Machine-learning estimates, not calculations

formula  theory  remark  work of separation W$_{sep}$ [J/m^2]
orthorhombic YF$_{3}$(010) grown on β-SiB$_{3}$(100)  ML-estimated r²SCAN+rVV10  -  1.15
cubic Si(111) grown on rhombohedral RbHoSe$_{2}$(10-14)  ML-estimated r²SCAN+rVV10  -  0.97
MgCu2-type HfMo$_{2}$(100) grown on B2 NdZn(110)  ML-estimated r²SCAN+rVV10  -  3.18
cubic Yb(111) grown on orthorhombic CaH$_{2}$(011)  ML-estimated r²SCAN+rVV10  this method failed a lab check: work of separation  1.06